Estimated by a model fitted to DFT

Within estimated HSE06, the Y_La substitutional defect and substitutional P on the La site on neighbouring sites in A-La2O3 (remark: shallow levels aren't counted) is found to have a +2/0 ionization level above the VBM of 3.83 eV.